crystal, symmetry, functional, remark, result
amorphous SiO₂/HfO₂ stack with an oxide layer whose cations are 75% cesium and 25% carbon, -, ML-r2SCAN, a learned potential made the glass; this method failed a lab check; the HfO2 is largely crystalline, threshold shift -1.973 V
AlGaAs₂(001) contacted by Y₂Au, -, ML-r2SCAN, -, interface energy -1.20 J/m²
monoclinic BiSrNaO₃ (102̄), P2₁/c, ML-r2SCAN+U, -, ionization potential 4.45 eV
"a-Si–La–Al–O (23.3 at.% Si, 9.5 at.% La, 2.5 at.% Al and 64.7 at.% O)", -, ML-r2SCAN, a learned potential made the glass, predicted gap with tail states 4.51 eV